Surrogate-model predictions for possibly hypothetical materials (not calculations)

Al2WO6 (space group P42/mnm), at 300 K | ML-DFT-r2SCAN | phonon thermal conductivity of the isotopically pure crystal: 13.9 W m-1 K-1
hexagonal ordered Sc0.75In0.25N (space group No. 194), T = 300 K | ML-DFT-r2SCAN | phonon thermal conductivity of the isotopically pure crystal: 14.7 W m-1 K-1